Formula, Space group, Theory, Formation energy [eV per atom]
U4TiPt, P4/nmm, ML-r2SCAN meta-GGA, -0.2
Cl2LaBi5, No. 139, ML-r²SCAN+rVV10, -0.8
Zn8BC5, No. 166, ML-r²SCAN+rVV10, 0.2
Sc15Mn2V3Ni3Ru13, P4/mmm, ML-r2SCAN meta-GGA, -0.5
Na2AlWO5F, No. 74, ML-r2SCAN meta-GGA, -2.7
CaAuZn2Al, No. 44, ML-r2SCAN meta-GGA, -0.4
SrIr2PdGa4, No. 166, ML-r2SCAN meta-GGA, -0.6
Pb3Bi4O9, No. 146, ML-HSE06 hybrid DFT, -1.0